Approximate values: calculated results with some random noise added.

What does approximate DFT (r2SCAN) give for the highest solute-jump saddle-point energy Esp of vacancy-assisted diffusion of substitutional In on C sites in diamond-cubic C (-2 charge state, unpaired electrons: 1) (remark: r2SCAN's barrier changed by -0.86 eV from the smaller supercell to the larger, so it may not be converged in the cell's size)? 9.82 eV.
The table lists the approximate hybrid DFT (HSE06) energy to move the dopant from the germanium interior to the Si₀.₅Ge₀.₅ interior for substitutional As on Ge or Si sites at the Si₀.₅Ge₀.₅/Ge(001) interface (areal density 1.55 × 10¹⁴ cm⁻²) (remark: the alloy is an ordered stand-in) as about -0.26 eV.
Here the Ec − EF at the interface for a film of PtTe₂(0001) (P3̄m1) on Y₂SiO₅(101̄) (C2/c) (remark: this method failed a lab check: a barrier's change between two metals on one substrate) is given by approximate r2SCAN+rVV10 with HSE06 band edges as 2.96 eV.
With exchange and correlation described by approximate hybrid DFT (HSE06), the (+1/+3) level relative to the valence band maximum for N on O's site next to S on O's site in β-Ga2O3 (C2/m) is about 1.4 eV.
Approximate r2SCAN+rVV10 with HSE06 band edges | a vertical LaOCl/SnS heterostructure of monolayers (remark: this method failed a lab check: barrier for holes) | valence-band offset (SnS minus LaOCl) | about 2.70 eV
The short answer is that the approximate hybrid DFT (HSE06) highest solute-jump saddle-point energy Esp for vacancy-assisted diffusion of substitutional Ga on Si sites in 4H-SiC (-2 charge state, unpaired electrons: 3) (remark: The lowest form has the vacancy as far from the guest as the definition allows, so they may repel, and be kept together only by the definition; At the lowest form or the saddle a carrier is only weakly bound, and spreads over much of the supercell; If the spin changes on the way, to 1 unpaired electrons, the barrier in r2SCAN could be as low as 3.64 eV; If the spin changes on the way, to 1 unpaired electrons, the barrier in HSE06 could be as low as 3.52 eV) is about 2.9 eV.
Modelling interstitial lithium at the interface of germanium grown on (110)-oriented silicon (areal density 1.59 × 10¹⁴ cm⁻²) with approximate DFT (r2SCAN), one finds that the solute segregation energy ΔE_seg referenced to a bulk-like site in Ge is 0.00 eV.
Q: What is the approximate DFT (r2SCAN) energy of segregation per defect for a Σ9(114) grain boundary in Mo with S for its roomy atom? A: -1.31 eV.
In the case of a film of YGe(111) (Cmcm) on InSe(0001) (P6₃/mmc) (remark: this method failed a lab check: a barrier's change between two metals on one substrate), the Ec − EF at the interface from approximate r2SCAN+rVV10 with HSE06 band edges is about -0.29 eV.
Approximate DFT (r2SCAN) puts the solute segregation energy ΔE_seg referenced to a bulk-like site in Ge for substitutional Bi on Ge or Si sites at the Si₀.₅Ge₀.₅/Ge(001) interface (areal density 1.55 × 10¹⁴ cm⁻²) (remark: the alloy is an ordered stand-in) at -0.06 eV.
In this work, the metastable (+1/+2) level's depth below the conduction band minimum for N on O's site next to N on O's site in hexagonal La2O3 (P-3m1) (remark: a level of N_O–N_O may be missing) at the approximate hybrid DFT (HSE06) level is 2.3 eV.
In the approximate DFT (r2SCAN) description of the complex formed by substitutional Si on the Hf site and substitutional F on the O site in ferroelectric orthorhombic HfO₂ (remark: some electrons of F_O–Si_Hf(-3) may be the host's own; some electrons of F_O–Si_Hf(-5) may be the host's own; F_O–Si_Hf(-5) may not be converged; the host may rearrange around F_O–Si_Hf(-5)), the (−5/−3) level relative to the valence band maximum is 5.18 eV.
For the complex formed by substitutional Y on the Hf site and substitutional Ta on the Hf site in o-HfO₂ (Pca2₁, #29), the approximate hybrid DFT (HSE06) (0/+1) level relative to the valence band maximum is 0.27 eV.
According to approximate r2SCAN+rVV10 with HSE06 band edges, the conduction-band offset (PtTe₂ minus PdSe₂) for a vertical PtTe₂/PdSe₂ heterostructure of monolayers equals -0.2 eV.
[approximate HSE06 with spin–orbit coupling] The valence-band offset (Ge₀.₉₆₈₇₅Sn₀.₀₃₁₂₅ minus In₀.₄₃₇₅Al₀.₅₆₂₅As₀.₃₇₅P₀.₆₂₅) for the interface of Ge₁₋ₓSnₓ (x = 0.03125) with In₀.₄₃₇₅Al₀.₅₆₂₅As₀.₃₇₅P₀.₆₂₅ on a (110) Ge substrate is 0.81 eV.
